Ba$_3$CaMg$_7$Ta$_5$Au$_4$ [P4/mmm] by ML-DFT-r2SCAN → reflectivity at 450 nm 53.0 %
Zr$_4$Sc$_3$Ta$_3$Al$_7$In$_2$ [I4mm] by ML-DFT-r2SCAN → reflectivity at 450 nm 49.6 %
Sr$_2$PdCu$_3$Sb$_4$ [P-4m2] by ML-DFT-r2SCAN → reflectivity at 450 nm 42.6 %
Ca2Al3Zn2 [C2/m] by ML-DFT-r2SCAN → reflectivity at 450 nm 62.2 %
VTaW$_2$ [P4/mmm] by ML-DFT-r2SCAN → reflectivity at 450 nm 52.5 %
Pd$_5$Pt$_6$Ag [Immm] by ML-DFT-r2SCAN → reflectivity at 450 nm 68.3 %
Sc2CuAl3 [P63/mmc] by ML-DFT-r2SCAN → reflectivity at 450 nm 49.1 %
BaY$_2$As$_2$ [Cmmm] by ML-DFT-r2SCAN → reflectivity at 450 nm 31.8 %
Ru$_2$MoAl [Fm-3m] by ML-DFT-r2SCAN → reflectivity at 450 nm 61.6 %
ordered Sr$_{0.5}$Ca$_{0.5}$Ge$_2$ [Cmmm] by ML-DFT-r2SCAN → reflectivity at 450 nm 46.4 %
AuSn$_3$As$_2$ [Immm] by ML-DFT-r2SCAN → reflectivity at 450 nm 78.6 %
MoRh$_2$Cu [Pmmn] by ML-DFT-r2SCAN → reflectivity at 450 nm 65.5 %
YNi$_4$Ga [Cmmm] by ML-DFT-r2SCAN → reflectivity at 450 nm 54.9 %
Bi7Pb2 [P-3m1] by ML-DFT-r2SCAN → reflectivity at 450 nm 77.6 %
ordered V$_2$W$_{0.5}$Mo$_{2.5}$ [P4/mmm] by ML-DFT-r2SCAN → reflectivity at 450 nm 57.3 %
LaB$_2$In [R-3m] by ML-DFT-r2SCAN → reflectivity at 450 nm 50.3 %